The numbers that follow are not calculations or measurements: all are machine-learned estimates of what the specified method would give. Some random noise has been added.

For the segregation energy per dopant atom of interstitial Al sitting between the NbGe2 film and the Si(111) surface (remark: an idealized interface), ML-predicted r2SCAN yields about -2.9 eV.
[ML-predicted r2SCAN] The segregation energy (minimum dopant energy over interface sites minus its energy within the semiconductor) for one Ge atom in place of a host Si atom at the Si(111) face beneath a layer of Cd (remark: an idealized interface) is -0.15 eV.
ML-predicted r2SCAN interfacial dopant segregation energy for the Se_Si substitutional defect in the interfacial region of V3Si/Si(110) (remark: an idealized interface): -2.04 eV.
The table lists the ML-predicted r2SCAN segregation energy for a single P atom replacing Si at the plane of contact between Ni4B3 and Si(001) (remark: an idealized interface) as about -1.0 eV.
